Machine-learning estimates, not calculations

Within estimated r2SCAN+rVV10, a film of Ga2O3(0001) (R-3c) on ZrS2(0001) (P-3m1) is found to have a separation work of 0.4 J/m^2.

a film of Zr2Ni(101) (I4/mcm) on Tl(0001) (P6_3/mmc) was studied in estimated r2SCAN+rVV10, where its separation work equals 1.99 J/m^2.

a film of TaC(100) (Fm-3m) on Cu3Sn(001) (Pmmn) was studied in estimated r2SCAN+rVV10, where its separation work equals 1.62 J/m^2.

a film of WN(10-10) (P-6m2) on KMgF3(110) (Pm-3m) was studied in estimated r2SCAN+rVV10 (remark: this method failed a lab check: work of separation), where its separation work equals 0.65 J/m^2.

Pnma SrCaSn(100) on Pm-3m Na3OCl(100) was studied in estimated r2SCAN+rVV10, where its separation work equals 1.24 J/m^2.

Within estimated r2SCAN+rVV10, a film of Nb(110) (Im-3m) on Cu2SnS3(010) (Cc) (remark: this method failed a lab check: work of separation) is found to have a separation work of 3.29 J/m^2.

Pnma Co2Si(100) on I4/mcm Mo5Ge3(100) was studied in estimated r2SCAN+rVV10, where its separation work equals 4.01 J/m^2.

Within estimated r2SCAN+rVV10, a film of FeF2(001) (P4_2/mnm) on Ca4As2O(001) (I4/mmm) is found to have a separation work of 2.17 J/m^2.